Estimated by a model fitted to DFT

crystal & theory & remark & work of separation [J/m2] \\
\hline
Na2Te (110) covered by YH2 (110) & ML-estimated r²SCAN+rVV10 & this method failed a lab check: work of separation & 0.9 \\
Cmcm HfGe2(010) on P63/mmc Be(0001) & ML-estimated r²SCAN+rVV10 & - & 2.8 \\
BaAl2O4 (0001) covered by Be (0001) & ML-estimated r²SCAN+rVV10 & this method failed a lab check: work of separation & 1.2 \\
HfN (100) covered by Co2AlSi2 (11-20) & ML-estimated r²SCAN+rVV10 & - & 2.5 \\
NaLuS2 (0001) covered by V3Si (111) & ML-estimated r²SCAN+rVV10 & this method failed a lab check: work of separation & 1 \\
Rb2Te (111) covered by Sn (101) & ML-estimated r²SCAN+rVV10 & this method failed a lab check: work of separation & 0.3 \\
Pm-3n Nb3Au(110) on I41/amd Sn(101) & ML-estimated r²SCAN+rVV10 & - & 3.1 \\
HfGe2 (021) covered by Cu (100) & ML-estimated r²SCAN+rVV10 & - & 2.5 \\
P63/mmc BN(0001) on I4/mcm BaTe2(100) & ML-estimated r²SCAN+rVV10 & - & 0.3 \\
P63/mmc Nd(0001) on P-6m2 ZrTe(11-20) & ML-estimated r²SCAN+rVV10 & - & 2.1 \\
Pt(001) on NaCl(001) (rock salt structure) & ML-estimated r²SCAN+rVV10 & this method failed a lab check: a work of adhesion's change between two substrates & 0.6 \\
NdCd (111) covered by TaTe2 (20-1) & ML-estimated r²SCAN+rVV10 & - & 1.5 \\
P-6m2 MoC(10-10) on F-43m ZnTe(110) & ML-estimated r²SCAN+rVV10 & this method failed a lab check: work of separation & 1 \\
Sr2Nb2O7 (010) covered by ZrIr3 (100) & ML-estimated r²SCAN+rVV10 & this method failed a lab check: work of separation & 1.6 \\
Al(111) on KCl(001) (rock salt structure) & ML-estimated r²SCAN+rVV10 & this method failed a lab check: a work of adhesion's change between two substrates & 0.3 \\
AgGaTe2 (101) covered by Mo2C (101) & ML-estimated r²SCAN+rVV10 & this method failed a lab check: work of separation & 2.3 \\
ThRh3 (111) covered by HfRu (111) & ML-estimated r²SCAN+rVV10 & - & 3.9 \\
LiF (100) covered by Ba2CaWO6 (110) & ML-estimated r²SCAN+rVV10 & - & 0.6 \\
Ba2HfS4 (001) covered by Er (10-10) & ML-estimated r²SCAN+rVV10 & this method failed a lab check: work of separation & 1.2 \\
CoSn2 (101) covered by Ru4Si3 (001) & ML-estimated r²SCAN+rVV10 & - & 2.5 \\
Sr3P2O8 (0001) covered by CaHCl (001) & ML-estimated r²SCAN+rVV10 & - & 0.2 \\
Ca3PN (110) covered by ScNi2 (110) & ML-estimated r²SCAN+rVV10 & this method failed a lab check: work of separation & 2.4 \\
AlSb (100) covered by hexagonal NbN (10-10) & ML-estimated r²SCAN+rVV10 & this method failed a lab check: work of separation & 1 \\
Sr2NBr (10-14) covered by TmOI (001) & ML-estimated r²SCAN+rVV10 & - & 0.4 \\